Values estimated by a neural network for possibly hypothetical materials (not simulated directly):

Rb2InP2S7 (P213) by ML-r²SCAN and r²SCAN+rVV10 => static dielectric constant ε0 7.6
ZnFe6Co3B2Sb9 (P3) by ML-DFT (r2SCAN) => Drude plasma energy ħΩ_p 1.63 eV
HfTi3N4 (I4/mmm), neutral N vacancy, N-rich by ML-DFT (r2SCAN) => formation enthalpy 2.95 eV
CoBeP2ON4 (Cmc21) by ML-hybrid DFT (HSE06) => predicted energy band gap 3.52 eV